Hf₃Zn₈Ag₄Rh₁₈ (Cm) by ML-r²SCAN -> imaginary part of the interband dielectric function at 0.75 eV 68
TaPdPtCu (F4̄3m) by ML-r²SCAN -> transport spin polarisation 3 %
CaNdSi (P4/nmm) by ML-r²SCAN -> 633 nm reflectance 45.8 %
cubic TiPtGe(110) covered by hexagonal NiAs(101̄0) by ML-r²SCAN+rVV10 -> shortest interatomic distance across the interface 2.43 Å
LaSc₃Cu₃Sn₂Pd₃ (F4̄3m) by ML-r²SCAN -> −Re(ε)/Im(ε) at a wavelength of 633 nm 0.11
Cu₂HgSiTe₂S₂ (C2), Mg-for-Cu substitution, at the chemical potential limit most favorable to the defect by ML-r²SCAN with HSE06 band edges (remark: further charges may be stable) -> ΔEf(q = +1) with the Fermi energy at the VBM 0.34 eV
TbCu4H (R3c) by ML-r²SCAN -> 450 nm reflectance 50.4 %
C18H17ClO2S (P-1) by ML-r²SCAN+rVV10 shifted to the HSE06 gap -> energy at which direct absorption first reaches 10 per micrometre 4.26 eV
NaBaBSe3 (C2/m) by ML-HSE06+D3 -> total magnetic moment per atom 0.000 μB/atom
Cr₂Te₁₄Pt₃Rh₂ (Cm) by ML-r²SCAN+rVV10 -> elastic modulus c33 95 GPa
MgSi₄C₄O (P3m1) by ML-r²SCAN and HSE06 -> total IR intensity 12124 km/mol
C₁₁H₇Cl₃N₂O (P1̄) by ML-r²SCAN+rVV10 -> CB1–CB2 separation 0.06 eV